Surrogate-model predictions

| compound | symmetry | case | functional | result |
|---|---|---|---|---|
| monoclinic HfO2 | - | In atom occupying a Hf site next to interstitial Co | ML-HSE06 | pair binding energy for a Fermi level at mid-gap 0.72 eV |
| silicon | - | extra, interstitial lithium atom beside interstitial iron | ML-estimated HSE06 | binding energy when E_F lies at the valence band's top -0.25 eV |
| rutile SnO2 | - | complex of W substituting for Sn and a N atom at an interstitial site | ML-predicted HSE06 | fixed-charge binding energy (q = +5) -1.67 eV |
| alpha-quartz SiO2 | P3221 | interstitial F beside Ca substituting for Si | estimated HSE06 | binding energy for all-neutral constituents 1.97 eV |